Estimated by a model fitted to DFT

With ML-r2SCAN, we obtain for Li hopping via vacancies in C (space group Fd-3m) (diamond-cubic, on C's site, paired with a vacancy of C, charge -3) a migration enthalpy of 6.93 eV. Calculations on the +1 state of B in interstitial configuration in HfSiO4 (space group I41/amd) (zircon-type) with ML-estimated r2SCAN yield an activation energy for migration of 1.38 eV. With ML-predicted HSE06, we obtain for Pt_int in the +2 charge state in In0.5Ga0.5As, with In and Ga in alternate (001) planes (the real alloy is mostly random) a rate-limiting migration barrier of 0.84 eV. Calculations on Re migration by the interstitial mechanism in Y3Al5O12 (space group Ia-3d) (garnet, charge +2) with ML-predicted r2SCAN yield a kinetic barrier to long-range diffusion of 1.28 eV. With surrogate r2SCAN, we obtain for interstitially diffusing Cr carrying total charge -1 in silicon a migration barrier of 0.77 eV. With ML-estimated r2SCAN, we obtain for mobile interstitial F in Ta (space group Im-3m) (bcc) a migration barrier of 0.8 eV. With surrogate r2SCAN, we obtain for substitutional I on the Ta sublattice diffusing with a Ta vacancy in TaN (space group P-6m2) (WC-type) a migration enthalpy of 3.6 eV. Calculations on the interstitial Te atom, q = +2 in ZrO2 (space group P21/c) (monoclinic) with ML-HSE06 yield an energy barrier for diffusion (excluding formation) of 2.33 eV. With ML-estimated r2SCAN, we obtain for vacancy-mediated P_Co (V_Co partner) in fluorite-type CoSi2 a migration barrier of 2.83 eV. Calculations on Cd on interstitial sites carrying total charge +1 in polar orthorhombic HfO2 with ML-predicted r2SCAN yield an activation energy for migration of 1.52 eV. Calculations on H_i in fluorite-type NiSi2 with estimated r2SCAN yield a migration enthalpy of 0.64 eV. Calculations on Pd_i, q = +1 in LaAlO3 (rhombohedral) with ML-estimated r2SCAN yield a migration barrier of 1.73 eV. With ML-r2SCAN, we obtain for interstitially diffusing P in the +1 charge state in 4H-SiC an activation energy for migration of 1.54 eV. Calculations on Ni(i)(+1) in Al2O3 (space group C2/m) (θ-phase) with ML-HSE06 yield an activation energy for migration of 0.13 eV. Calculations on Ru atom at an interstitial site in the 0 charge state in MoS2 (bulk 2H) with ML-predicted r2SCAN yield a migration barrier of 1.34 eV. Calculations on vacancy-mediated fluorine diffusion in Ti (space group P63/mmc) (hcp, on Ti's site, paired with a vacancy of Ti) with ML-predicted r2SCAN yield a long-range migration barrier of 1.19 eV.